Surrogate-model predictions

{"formula": "WS₂", "sg": "P6₃/mmc, #194", "case": "As diffusing interstitially, bulk 2H, charge state -1", "xc": "ML-predicted DFT-r2SCAN", "migration barrier [eV]": 0.99}
{"formula": "GeO2", "sg": "P42/mnm", "case": "Br migration by the interstitial mechanism, rutile, charge -1", "xc": "ML-estimated DFT-r2SCAN", "migration barrier [eV]": 0.4}
{"formula": "BAs", "sg": "F-43m, #216", "case": "B-vacancy-assisted migration of B-site K, zinc-blende, charge state -1", "xc": "ML-estimated DFT-HSE06", "migration barrier [eV]": 3.61}
{"formula": "ZrO₂", "sg": "P4₂/nmc, #137", "case": "Co diffusing interstitially, tetragonal, charge state +2", "xc": "surrogate DFT-r2SCAN", "migration barrier [eV]": 2.25}
{"formula": "SiC", "sg": "F-43m, #216", "case": "Si-vacancy-assisted migration of Si-site Zn, 3C, charge state +2", "xc": "surrogate DFT-HSE06", "migration barrier [eV]": 5.01}
{"formula": "BeO", "sg": "P6₃mc, #186", "case": "Cu diffusing interstitially, wurtzite, charge state -1", "xc": "ML-estimated DFT-r2SCAN", "migration barrier [eV]": 0.64}
{"formula": "CdTe", "sg": "F-43m, #216", "case": "Ta diffusing interstitially, zinc-blende, charge state +2", "xc": "ML-predicted DFT-r2SCAN", "migration barrier [eV]": 1.21}
{"formula": "SnO₂", "sg": "P4₂/mnm, #136", "case": "Sn-vacancy-assisted migration of Sn-site Ge, rutile, charge state -4", "xc": "ML-estimated DFT-r2SCAN", "migration barrier [eV]": 2.41}
{"formula": "HfO₂", "sg": "Pca2₁, #29", "case": "Ag diffusing interstitially, polar orthorhombic, charge state -1", "xc": "estimated DFT-r2SCAN", "migration barrier [eV]": 1.2}
{"formula": "GaN", "sg": "P6₃mc, #186", "case": "Ga-vacancy-assisted migration of Ga-site Zr, wurtzite, charge state -2", "xc": "estimated DFT-r2SCAN", "migration barrier [eV]": 2.4}
{"formula": "ZrN", "sg": "Fm-3m, #225", "case": "Zr-vacancy-assisted migration of Zr-site Re, rock-salt", "xc": "surrogate DFT-r2SCAN", "migration barrier [eV]": 4.02}
{"formula": "MgO", "sg": "Fm-3m, #225", "case": "Cd diffusing interstitially, rock-salt, charge state 0", "xc": "ML-DFT-HSE06", "migration barrier [eV]": 0.83}
{"formula": "TiO₂", "sg": "I4₁/amd, #141", "case": "Ni diffusing interstitially, anatase, charge state 0", "xc": "estimated DFT-HSE06", "migration barrier [eV]": 0.74}
{"formula": "C", "sg": "Fd-3m, #227", "case": "Sb diffusing interstitially, diamond-cubic, charge state -1", "xc": "estimated DFT-r2SCAN", "migration barrier [eV]": 5.52}
{"formula": "AlAs", "sg": "F-43m, #216", "case": "Co diffusing interstitially, zinc-blende, charge state +1", "xc": "estimated DFT-r2SCAN", "migration barrier [eV]": 0.68}
{"formula": "YF3", "sg": "Pnma", "case": "Pt migration by the interstitial mechanism, orthorhombic, charge +2", "xc": "ML-DFT-HSE06", "migration barrier [eV]": 2.04}